Surrogate-model predictions

| Crystal | Theory | Remark | Work of separation [J/m²] |
|---|---|---|---|
| cubic ThN(100) deposited on rhombohedral AlF3(01-12) | ML-estimated r2SCAN+rVV10 | this method failed a lab check: work of separation | 1 |
| orthorhombic MoGe2(100) deposited on CsCl-type YbPd(111) | ML-estimated r2SCAN+rVV10 | - | 2.67 |